{"compound": "ZrS2 monolayer in contact with Pt3Sn (111)", "method": "ML-r2SCAN+rVV10", "unrelaxed work of separation W_sep [J/m^2]": 1.05}